compound; symmetry; case; theory; remark; result
Hf in contact with Ga₂AsSb(001); -; -; ML-r2SCAN; -; interfacial energy σ -0.6 J m-2
NaSrGaRe6As14; P-1; Re migration by the vacancy mechanism, charge: 3, path: the easiest; ML-HSE06 on a learned potential's paths; -; migration barrier 2.6 eV
NbCuAu₇In; Cm, #8; -; ML-HSE06; -; ΔHf -0.1 eV/atom
non-crystalline Zn₀.₆₈W₀.₂₁In₀.₁₁Ox; -; -; ML-r²SCAN+rVV10; a learned potential made the glass; E 74 GPa
cubic AuZn(111)/hexagonal Tm(0001) interface; -; -; ML-r²SCAN+rVV10; this method failed a lab check; work of separation W_sep 3.5 J m-2
Ag6TaVS8; P-4m2; -; ML-r²SCAN+rVV10; -; hole effective mass 0.8 m_0
Sr₂Nb₂RuO₈; P3m1, #156; -; ML-r2SCAN; -; estimated Eg 0.8 eV
ZnIn2Se2S2; P1; -; ML-r²SCAN+rVV10; -; average electron effective mass 0.19 m_0